Nominal ML-estimated ε_0 of Sr2CoSi0.08Ti1.92O7: 92
Nominal ML-estimated band-gap energy of H4Pb3Ge4Br4O4: 3.11 electronvolts